Estimates, from a fitted model

# ML-estimated band gap [electron-volts]; ML-estimated Debye temperature [kelvin]; ML-estimated volume per atom V₀ [Å³]; ML-estimated melting point [K]; ML-estimated formation enthalpy [eV atom⁻¹]
Fe0.06Ru0.94O2 (iron ruthenium oxide): 0.56 566 10.36 1700 -1.12
LaCr(SbO4)2: 2.53 440 12.54 1800 -2.30
AgSb(PSe3)2: 1.67 171 25.2 770 -0.19
Zr1.03S1.5Se0.5: 1.56 258 23.2 1600 -1.71
K2Ba2Te3 (potassium barium telluride): 2.76 153 41.7 1300 -1.65
Sr3S4 (strontium sulfide): 2.61 287 25.9 1500 -2.05
Y1.95Eu0.05O2S: 4.71 454 16.40 2400 -3.68
Sr2MgP9N17: 4.71 652 11.46 1500 -0.86